ML-r2SCAN+rVV10 predicts that Be₂PbTl₂F₈ (R3̄m) has a shear modulus of 16.2 GPa.
ML-r²SCAN predicts that Al₆ZrSc₂ (I4₁/amd) has a shear modulus of 73 GPa.
ML-r²SCAN gives HoW2SbS9 (C2/c) a shear modulus of 8.6 GPa.
ML-r²SCAN predicts that La2MnIr3 (P6222) has a shear modulus of 42.6 GPa.
ML-r²SCAN predicts that Ti₄Ta₈DyGd₇ (P4/mbm) has a shear modulus of 33.0 GPa.
ML-r2SCAN+rVV10 predicts that Li3Ga3TiO4Se4 (P2) has a shear modulus of 24.9 GPa.
ML-r²SCAN gives La12Lu6MgTe6O28 (P3m1) a shear modulus of 46.2 GPa.
ML-r²SCAN predicts that Re₁₄Cs₄N₂₁ (P6̄) has a shear modulus of 42.6 GPa.
ML-r2SCAN+rVV10 gives Na₂GeS₃ (P1̄) a shear modulus of 12.1 GPa.
ML-r²SCAN predicts that Be₂Ru₂MgSrAs₄ (C222) has a shear modulus of 38.9 GPa.
ML-r2SCAN+D4 predicts that CuScHf3Si4Se12 (P21) has a shear modulus of 19.6 GPa.
ML-r²SCAN predicts that Cs3VO2(SO4)2 (P21) has a shear modulus of 8.3 GPa.
ML-r²SCAN predicts that Mg₂KAsTe (C2/m) has a shear modulus of 16.5 GPa.
ML-r2SCAN+rVV10 predicts that WNi₇Co₈Te₈S₈ (P1) has a shear modulus of 32.6 GPa.
ML-r2SCAN+U+rVV10 predicts that Mo₂ZrBa₃O₉ (C2) has a shear modulus of 94 GPa.
ML-r²SCAN gives GaNiPd₂ (I4/mmm) a shear modulus of 59 GPa.